# Values estimated by a neural network for known or invented materials (not first-principles results)

compound, space group, functional, imaginary part of the dielectric constant due to interband transitions at 1 eV
monoclinic Nb2Mn3Zn2, C2/m, ML-r2SCAN meta-GGA, 39.5
monoclinic La2ZnIn, P2_1/m, ML-r2SCAN meta-GGA, 34.7
orthorhombic Ca2Al6Ni9Pb2, Pmmn, ML-r2SCAN+rVV10, 35.9
monoclinic Mg3ZnIn4Pt7, Pm, ML-r2SCAN meta-GGA, 28.9
tetragonal Sr2Fe3InSn4, P-4m2, ML-r2SCAN meta-GGA, 23.6
tetragonal La2GeAu3Al4, P-4m2, ML-r2SCAN meta-GGA, 27.6
Ag2Cu3Zn3, Pmmm, ML-r2SCAN meta-GGA, 5.9
Ba4YAl8Ga6Ge, P-4m2, ML-r2SCAN meta-GGA, 29.4
tetragonal La3Ag2Au, P4/mmm, ML-r2SCAN meta-GGA, 22.5
monoclinic Mn3AlGa8AgRh2, C2/m, ML-r2SCAN meta-GGA, 37.5
hexagonal Ti2AgC, P6_3/mmc, ML-r2SCAN meta-GGA, 39.5
hexagonal LuPdGe, P-62m, ML-r2SCAN meta-GGA, 19.5
monoclinic Ca3Ni4Ga7, C2/m, ML-r2SCAN meta-GGA, 45.5
Sc3Hf2Co2, C2/m, ML-r2SCAN meta-GGA, 33.2
tetragonal Sr5Mn3O, I4/mcm, ML-r2SCAN+rVV10, 17.9
TaWMoAl, P3m1, ML-r2SCAN meta-GGA, 41.5
hexagonal Y12Ti7Cu10Rh7, P6_3/mcm, ML-r2SCAN meta-GGA, 42.0
BaLaAu4, Immm, ML-r2SCAN meta-GGA, 22.1
rhombohedral La3Co4, R-3, ML-r2SCAN meta-GGA, 37.3
trigonal LaSc7Si16, P3m1, ML-r2SCAN meta-GGA, 37.0
orthorhombic CuAlSn2, Cmmm, ML-r2SCAN meta-GGA, 58
Y2Pt3Zn, R-3m, ML-r2SCAN meta-GGA, 33.7
tetragonal Dy9Sb5O5, P4/n, ML-r2SCAN meta-GGA, 2.36
hexagonal Ni2PdGa, P6_3/mmc, ML-r2SCAN meta-GGA, 43.5
orthorhombic BaRh2Au3, Cmcm, ML-r2SCAN meta-GGA, 34.1
orthorhombic WNiAl, Imm2, ML-r2SCAN meta-GGA, 33.4
tetragonal Mg3Cu4In, P4/mmm, ML-r2SCAN meta-GGA, 10.5
orthorhombic ZrCuCd, Cmcm, ML-r2SCAN meta-GGA, 34.9
triclinic Cr2Fe, P-1, ML-r2SCAN meta-GGA, 39.2
tetragonal LaNa2Sn2, I4/mmm, ML-r2SCAN meta-GGA, 19.4
CaIrAl5, P4/mmm, ML-r2SCAN meta-GGA, 26.2
cubic Y6Mg23Zr, Fm-3m, ML-r2SCAN meta-GGA, 48.8